{"compound": "PdAl in contact with a-Al2O3", "method": "ML-r2SCAN meta-GGA", "remark": "a learned potential made the glass; this method failed a lab check", "effective work function [eV]": 4.17}
{"compound": "Ca3AsO4F3", "space_group": "R3", "system": "neutral vacant F site (Va_F), F-rich", "method": "ML-r2SCAN meta-GGA", "formation enthalpy [eV]": 5.55}
{"compound": "PdSF6", "space_group": "Pba2", "method": "ML-r2SCAN meta-GGA", "hole effective mass mh* [m0]": 5.8}
{"compound": "RhCuGeS4", "space_group": "Imma", "method": "ML-r2SCAN meta-GGA", "CBM effective mass [m0]": 0.48}
{"compound": "Bi2Te3 monolayer in contact with IrO2 (110)", "method": "ML-r2SCAN+rVV10", "work of adhesion W_adh for rigid separation [J/m2]": 1.39}
{"compound": "amorphous Ge22Te78", "method": "an ML model of a learned potential", "volumetric mass density [g cm⁻³]": 5.37}
{"compound": "amorphous Mg54Si46 oxynitride with 43% N", "method": "ML-r2SCAN meta-GGA", "remark": "a learned potential made the glass", "static dielectric constant ε0": 9.3}
{"compound": "La3Cu2Au7", "space_group": "R-3m", "method": "ML-r2SCAN meta-GGA", "elastic shear modulus [GPa]": 25.9}
{"compound": "MgK3H5", "space_group": "I4/mcm", "method": "ML-r2SCAN meta-GGA", "ε_inf": 2.66}
{"compound": "ZrRu/CdSe (0001) contact", "method": "ML-r2SCAN meta-GGA", "γ_int [J/m2]": 0.22}
{"compound": "PdBi2 on AlAs(001)", "method": "ML-r2SCAN meta-GGA", "γ_int [J/m2]": 0.80}
{"compound": "ZnTa5Sb2(001) surface", "space_group": "I4/mcm", "method": "ML-RPBE", "E_ads of CO (RPBE) [eV]": -2.76}
{"compound": "Bi3CdLa12Te2As6P3", "space_group": "Pmc21", "method": "ML-r2SCAN+rVV10", "predicted band-gap energy [eV]": 0.00}
{"compound": "PbPdS4(001) surface", "space_group": "P21/c", "method": "ML-r2SCAN+rVV10", "ionization potential (IP) [eV]": 4.56}
{"compound": "61HfO2–13Ta2O5–26SrO glass (mol%)", "method": "ML-r2SCAN meta-GGA", "remark": "a learned potential made the glass", "static dielectric constant ε0": 16.9}
{"compound": "Sn (110)/hexagonal GaN (11-20)", "method": "ML-r2SCAN+rVV10", "remark": "this method failed a lab check", "work of separation [J/m2]": 1.26}
{"compound": "AgLuSe2O6", "space_group": "Pnma", "method": "ML-r2SCAN meta-GGA", "CBM effective mass [m0]": 1.68}
{"compound": "ScNaS2", "space_group": "R-3m", "method": "ML-r2SCAN meta-GGA", "static relative permittivity": 14.0}
{"compound": "Hf0.86Y0.11Sr0.03O1.748N0.112 glass", "method": "ML-r2SCAN meta-GGA", "remark": "a learned potential made the glass", "static dielectric constant ε0": 19.5}
{"compound": "bilayer Os2TaTe2", "method": "ML-r2SCAN+rVV10", "remark": "this method failed a lab check", "work of separation [J/m2]": 0.395}
{"compound": "Pa23S77 glass", "method": "an ML model of a learned potential", "volumetric mass density [g cm⁻³]": 3.76}
{"compound": "Cd (0001) deposited on KBr (001) (rock salt structure)", "method": "ML-r2SCAN+rVV10 with HSE06 band edges", "Ec − EF at the interface [eV]": 2.37}
{"compound": "SnZr15Lu16O56(001) surface", "space_group": "Cm", "method": "ML-r2SCAN meta-GGA", "ionization potential (IP) [eV]": 6.31}
{"compound": "Si0.35Ti0.35Ta0.3O1.097N0.702 glass", "method": "ML-HSE06 hybrid DFT", "remark": "a learned potential made the glass", "predicted band gap including tail states [eV]": 3.01}